Calculated results with some random noise added

approximate HSE06 gives the 1NN complex of Sc on the Si sublattice with the C interstitial in 4H-SiC an energy lowering upon pairing, Sc_Si(-1) + C_i(-1) → Sc_Si–C_i(-2) of 0.08 eV. approximate HSE06 gives a single N atom replacing O in the first coordination shell of one Al atom in place of a host In atom in bixbyite In2O3 a binding energy (positive if they attract) (between neutral defects) of 0.07 eV. approximate HSE06 gives the Zn_Si substitutional defect in the first coordination shell of Al occupying one Si site in silicon a binding energy (attraction positive) for Al_Si(-1) + Zn_Si(+1) → Al_Si–Zn_Si(0) of 1.39 eV. approximate HSE06 gives a complex of the C-on-O substitution and the F-on-O substitution at nearest-neighbour separation in baddeleyite (ZrO2) a neutral binding energy of 2.24 eV. approximate HSE06 gives the C_O-Ga_Al pair in α-Al2O3 a charge-conserving binding energy for C_O(+3) + Ga_Al(0) → C_O–Ga_Al(+3) of 0.37 eV. approximate HSE06 predicts that an interstitial H atom with substitutional F on the O site as its nearest neighbour in hafnon (HfSiO4) (remark: the host may rearrange around F_O–H_i(-2); the host may rearrange around F_O(-1)) has a complex binding energy, F_O(-1) + H_i(-1) → F_O–H_i(-2) of -0.53 eV. approximate HSE06 gives a vacant O site next to a V_O vacancy in baddeleyite-type HfO2 a binding energy (positive if they attract) (v_O(0) + v_O(+1) → v_O–v_O(+1)) of -0.39 eV. approximate HSE06 gives the Ga_As-Si_As complex in zinc-blende GaAs a binding energy of the -2 complex of -0.11 eV. approximate HSE06 predicts that the In_Ga-Zn_Ga pair in β-Ga2O3 has a binding energy (positive if they attract) (Fermi level at mid-gap) of 0.23 eV. approximate HSE06 gives N on the O sublattice and a vacancy on the Al sublattice side by side in rhombohedral LaAlO3 a binding energy (attraction positive) for N_O(-1) + v_Al(-3) → N_O–v_Al(-4) of -0.81 eV. approximate HSE06 predicts that the C-on-O substitution immediately neighbouring a single La atom replacing Zr in Hf0.5Zr0.5O2 in hafnia's polar orthorhombic form, with Hf and Zr in alternate (001) planes has an association energy for C_O(+1) + La_Zr(-1) → C_O–La_Zr(0) of 0.88 eV. approximate HSE06 gives a Ga_Al substitution paired with an extra, interstitial N atom in wurtzite AlN [P63mc] a pair binding energy (Ga_Al(0) + N_i(+2) → Ga_Al–N_i(+2)) of -0.38 eV. approximate HSE06 predicts that silicon substituting for gallium next to the zinc vacancy in crystalline InGaZnO4, with Ga and Zn ordered in rows (remark: the host may rearrange around v_Zn(0)) has a binding energy (positive if they attract) (between neutral defects) of 2.13 eV. approximate HSE06 predicts that Al occupying one Ge site adjacent to Sb on the Ge sublattice in rutile GeO2 has a binding energy (positive if they attract) (Al_Ge(-1) + Sb_Ge(+1) → Al_Ge–Sb_Ge(0)) of 0.84 eV. approximate HSE06 gives the Al_Y-F_O complex in cubic Y2O3 a binding energy (positive if they attract) (Fermi level at the conduction band's bottom) of -0.02 eV. approximate HSE06 predicts that Ca on Ga's site next to P on N's site in hexagonal GaN (remark: Ca_Ga–P_N can rearrange into a lower defect) has a binding energy with pair and constituents neutral of 0.36 eV. approximate HSE06 gives the Ga_Si-S_O pair in α-quartz SiO2 a pair binding energy for a Fermi level at the conduction band's bottom of 1.02 eV.